Estimates, from a fitted model

# ML-estimated highest Γ-point phonon frequency [cm-1]; ML-estimated enthalpy of formation [eV/atom]; ML-estimated volume per atom [Å^3]; ML-estimated Debye temperature [kelvins]
H4LiY is 1354 -0.58 9.4 583
Sr0.4Ba0.6F2 (Fm-3m) is 313 -4.19 18.5 305
Ca0.06Ba2.94CoMnO6 is 637 -2.50 15.0 334
CuO4Se is 937 -0.82 12.3 341
As2Ba2MgMoO9 is 928 -2.42 15.6 310
CrCuSe4 (Cmcm) is 294 -0.41 19.9 253
As0.3Mg2O7P1.7 is 1222 -2.79 11.1 663
Cs3F7Pd is 541 -2.41 21 172
NiO8Rb3 (#121) is 931 -0.98 16.8 234
C10Se is 1830 0.19 11.1 519
GeNaS4Yb is 419 -1.34 23 239
ordered ErSi1.25Ge1.75 is 334 -0.47 18.7 338
BiCs2Te4 is 184 -0.68 43 111
RbYSe2 is 193 -2.00 30 236
Br6Na2Pd is 255 -0.99 29 138
CeCs8O6 is 394 -1.82 28 147
Na0.99Cr0.59Ti1.41O4 is 751 -2.89 11.0 591
Ba0.98Zr0.02Si1.67 is 456 -0.51 28 270
VCrMoS7 is 516 -0.74 21 261
I6Li2Re is 290 -0.66 33 121
LiMn1.39Ti0.61O4 (Fd-3m) is 678 -2.44 10.1 566
BrPdSe2 is 264 -0.28 24 171
Sb0.95Te0.05 is 153 -0.02 31 194
Cd(H2PO4)2·2H2O is 3183 -1.58 9.6 371